Rough figures, taken from calculations and perturbed at random

When a nearest-neighbor pair of an O interstitial and a H_i interstitial in HfO2 (space group Pca21) is calculated with approximate HSE06, the binding energy (positive if they attract) (Fermi level at the conduction band's bottom) is 0.33 eV.